Estimates from a network trained on simulations for known or invented materials (not simulated directly)

With ML-r²SCAN+rVV10, we obtain for monolayer SnO on TiC(100) an unrelaxed work of separation W_sep of 0.8 J/m^2.

With ML-r²SCAN+rVV10, we obtain for 1L Sb2Te3/Pt3Sn(111) an unrelaxed work of separation W_sep of 1.3 J/m^2.

Calculations on 1L WSi2N4/TaN(110) with ML-r²SCAN+rVV10 yield an unrelaxed work of separation W_sep of 1.1 J/m^2.

With ML-r²SCAN+rVV10, we obtain for 1L WSe2/Y(0001) an unrelaxed work of separation W_sep of 1.8 J/m^2.